A fitted model's guesses for materials that may not exist.

crystal & symmetry & case & theory & remark & result \\
\hline
amorphous La50Si42Sc8 oxide & - & - & an ML model of a learned potential & - & density 4.7 g/cm3 \\
AgAlSe2 & I-42d & Mg on Al's site & ML-HSE06 & further charges may be stable & (0/-1) defect level above the top of the valence band 0.1 eV \\
HfW$_2$(100)/mercuric fluoride (110) & - & - & ML-r2SCAN+rVV10 with HSE06 band edges & this method failed a lab check & electron barrier height -0.2 eV \\
orthorhombic Au$_4$Ge$_2$Zr$_3$ (100) & Cmm2, no. 35 & - & ML-r²SCAN & - & E$_{ads}$(F) from r2SCAN -2.0 eV \\